Machine-learning estimates, not calculations

surrogate HSE06 predicts that a complex of substitutional Br on the O sublattice and substitutional Sn on the Al sublattice in α-Al2O3 has a binding energy (positive if they attract) (Fermi level at the valence band's top) of -0.65 eV.

ML-predicted HSE06 predicts that the S_C–V_C complex carrying total charge +1 in diamond has a migration barrier of 8.17 eV.

ML-HSE06 predicts that the Y_In-Ni_i complex in bixbyite In2O3 has a binding energy (positive if they attract) (Y_In(0) + Ni_i(+1) → Y_In–Ni_i(+1)) of 0.08 eV.

ML-HSE06 gives La substituting for Y and the Si_Y substitutional defect on neighbouring sites in cubic Y2O3 (Ia-3) a charge-conserving binding energy for La_Y(0) + Si_Y(-1) → La_Y–Si_Y(-1) of 0.23 eV.

ML-HSE06 gives Br on S's site next to a vacancy of S in zinc-blende ZnS (remark: shallow levels aren't counted) a +1/0 thermodynamic level (from VBM) of 2.66 eV.

estimated HSE06 gives the nearest-neighbour pair of the O monovacancy and interstitial Hf in monoclinic HfO2 (P21/c) (remark: shallow levels aren't counted) a +2/+1 level relative to the VBM of 4.32 eV.

ML-HSE06 predicts that the F_O-Mn_Ti complex in rutile (TiO2) (remark: shallow levels aren't counted) has a location of ε(0/-1) above the valence band edge of 3.17 eV.

ML-HSE06 gives the first-neighbour pair formed by Pd at a site normally held by C and Sc occupying one Si site in 4H-SiC a binding energy of the complex formed via Pd_C(+1) + Sc_Si(-1) → Pd_C–Sc_Si(0) of 1.21 eV.

ML-HSE06 gives Cr in interstitial configuration carrying total charge +2 in Si (Fd-3m) (diamond-cubic) a migration barrier of 0.91 eV.

ML-predicted HSE06 gives Nb on the Ge site paired with P in place of one Ge atom in α-quartz GeO2 (P3121) a binding energy (positive if they attract) (Nb_Ge(+1) + P_Ge(+1) → Nb_Ge–P_Ge(+2)) of -0.39 eV.

ML-predicted HSE06 gives a complex of Cl replacing an O atom and P on the O site in m-ZrO2 (remark: shallow levels aren't counted) a -1/-2 charge-state transition energy above the VBM of 5.12 eV.

ML-estimated HSE06 gives Be at a site normally held by Si as a nearest neighbour of the Mo_Hf substitutional defect in HfSiO4 (I41/amd) a defect-pair binding energy for Be_Si(-2) + Mo_Hf(0) → Be_Si–Mo_Hf(-2) of 0.23 eV.

estimated HSE06 gives a Sr_Zr substitution beside O replacing a Hf atom in HfZrO4 (Pc) (an ordered alloy) (remark: shallow levels aren't counted) a ε(-3/-4) referenced to the valence band edge of 3.54 eV.

ML-HSE06 gives Sn in place of one Ga atom beside Hf in place of one Ga atom in wurtzite GaN a binding energy (Fermi level at the conduction band's bottom) of -0.31 eV.

estimated HSE06 gives F at a site normally held by O and Cd on the Ce sublattice on neighbouring sites in ceria (CeO2) (remark: shallow levels aren't counted) a distance of the +1/0 level below the conduction band of 2.71 eV.

ML-predicted HSE06 gives the B_Si-Fe_Si complex in α-quartz SiO2 a binding energy (positive if they attract) (Fermi level at the conduction band's bottom) of -0.82 eV.